Estimated by a model fitted to DFT

At the surrogate r2SCAN+rVV10 level, LuMg(111) grown on Zn(0001) shows a work of separation of 2.37 J m-2.

At the surrogate r2SCAN+rVV10 level, P4/mmm BaNb4O6(100) on Pm-3m NiAl(110) shows a work of separation of 2.48 J m-2.

At the surrogate r2SCAN+rVV10 level, Mo$_2$N(001) grown on ThRh$_3$(110) shows a work of separation of 3.94 J m-2.

At the surrogate r2SCAN+rVV10 level, TiGa$_3$(112) grown on LaBO$_3$(101) (remark: this method failed a lab check: work of separation) shows a work of separation of 1.1 J m-2.